Estimated by a model fitted to DFT

{"formula": "2H-tungsten(IV) selenide", "case": "calcium atom occupying a tungsten lattice site paired with a molybdenum atom occupying a tungsten lattice site", "xc": "estimated hybrid DFT (HSE06)", "E_bind (energy released on pairing) for neutral defects [eV]": 0.1}
{"formula": "4H-carborundum", "case": "titanium atom occupying a silicon lattice site paired with an interstitial sodium atom", "xc": "estimated hybrid DFT (HSE06)", "E_bind (energy released on pairing) for neutral defects [eV]": 1.05}
{"formula": "aluminium nitride (AlN)", "case": "magnesium atom occupying an aluminum lattice site paired with an interstitial carbon atom", "xc": "surrogate hybrid DFT (HSE06)", "E_bind (energy released on pairing) for Mg_Al[-] + C_i[+] ⇌ (Mg_Al-C_i)[0] [eV]": 1.02}
{"formula": "baddeleyite-type hafnium(IV) oxide", "case": "iodine atom occupying an oxygen lattice site paired with an interstitial iron atom", "xc": "ML-estimated hybrid DFT (HSE06)", "E_bind (energy released on pairing) for I_O[+] + Fe_i[2+] ⇌ (I_O-Fe_i)[3+] [eV]": -0.01}